{"formula": "K0.5Na0.5NbO3/KTa0.5Sb0.5O3 on KTa0.75Sb0.25O3(001)", "xc": "an ML model of a dielectric-dependent hybrid + spin-orbit coupling", "remark": "this method failed a lab check", "conduction band offset of KTa0.5Sb0.5O3 with respect to K0.5Na0.5NbO3 [eV]": 1.44}
{"formula": "BaTiO3/Ba0.5Pb0.5Zr0.5Ge0.5O3 on Sr0.5Pb0.5Sn0.75Ti0.25O3(001)", "xc": "an ML model of a dielectric-dependent hybrid + spin-orbit coupling", "remark": "this method failed a lab check", "conduction band offset of Ba0.5Pb0.5Zr0.5Ge0.5O3 with respect to BaTiO3 [eV]": 1.53}
{"formula": "SrZrO3/BaHf0.75Sn0.25O3 on SrZr0.75Ge0.25O3(001)", "xc": "an ML model of a dielectric-dependent hybrid + spin-orbit coupling", "remark": "this method failed a lab check", "conduction band offset of BaHf0.75Sn0.25O3 with respect to SrZrO3 [eV]": 0.33}
{"formula": "Y0.5La0.5LuO3/Pb0.5Sr0.5ZrO3 heterostructure, coherently strained to (001)-oriented Sr0.5Pb0.5ZrO3", "xc": "an ML model of a dielectric-dependent hybrid + spin-orbit coupling", "remark": "this method failed a lab check", "conduction band offset of Sr0.5Pb0.5ZrO3 with respect to La0.5Y0.5LuO3 [eV]": -1.82}
{"formula": "YScO3/Ca0.5Ba0.5ZrO3 heterostructure, coherently strained to (001)-oriented Ba0.5Sr0.5TiO3", "xc": "an ML model of a dielectric-dependent hybrid + spin-orbit coupling", "remark": "this method failed a lab check", "conduction band offset of Ba0.5Ca0.5ZrO3 with respect to YScO3 [eV]": -1.65}
{"formula": "Sr0.5Ba0.5HfO3/LaYO3 heterostructure, coherently strained to (001)-oriented La0.5Y0.5ScO3", "xc": "an ML model of a dielectric-dependent hybrid + spin-orbit coupling", "remark": "this method failed a lab check", "conduction band offset of LaYO3 with respect to Ba0.5Sr0.5HfO3 [eV]": 1.38}
{"formula": "KTaO3/Y0.5La0.5ScO3 heterostructure, coherently strained to (001)-oriented SrTiO3", "xc": "an ML model of a dielectric-dependent hybrid + spin-orbit coupling", "remark": "this method failed a lab check", "conduction band offset of La0.5Y0.5ScO3 with respect to KTaO3 [eV]": 2.78}
{"formula": "KTaO3/Ba0.5Pb0.5Sn0.25Ti0.75O3 heterostructure, coherently strained to (001)-oriented AgTaO3", "xc": "an ML model of a dielectric-dependent hybrid + spin-orbit coupling", "remark": "this method failed a lab check", "conduction band offset of Ba0.5Pb0.5Sn0.25Ti0.75O3 with respect to KTaO3 [eV]": -0.16}
{"formula": "Sr0.5Ba0.5HfO3/KNbO3 heterostructure, coherently strained to (001)-oriented LaAl0.25Sc0.75O3", "xc": "an ML model of a dielectric-dependent hybrid + spin-orbit coupling", "remark": "this method failed a lab check", "conduction band offset of KNbO3 with respect to Ba0.5Sr0.5HfO3 [eV]": -2.66}
{"formula": "K0.5Ag0.5Ta0.5Nb0.5O3/NaTa0.5Sb0.5O3 on Ba0.5Sr0.5Hf0.75Ti0.25O3(001)", "xc": "an ML model of a dielectric-dependent hybrid + spin-orbit coupling", "remark": "this method failed a lab check", "conduction band offset of NaTa0.5Sb0.5O3 with respect to K0.5Ag0.5Ta0.5Nb0.5O3 [eV]": 0.83}
{"formula": "β-Ga1.25Al0.75O3/β-In0.5Al1.5O3 heterostructure, coherently strained to (−201)-oriented β-Al0.25Ga1.75O3", "xc": "an ML model of a dielectric-dependent hybrid + spin-orbit coupling", "remark": "this method failed a lab check", "conduction band offset of β-Al1.5In0.5O3 with respect to β-Al0.75Ga1.25O3 [eV]": 0.37}
{"formula": "Bi0.5La0.5ScO3/Ca0.5Ba0.5SnO3 heterostructure, coherently strained to (001)-oriented SrTiO3", "xc": "an ML model of a dielectric-dependent hybrid + spin-orbit coupling", "remark": "this method failed a lab check", "conduction band offset of Ba0.5Ca0.5SnO3 with respect to La0.5Bi0.5ScO3 [eV]": -1.14}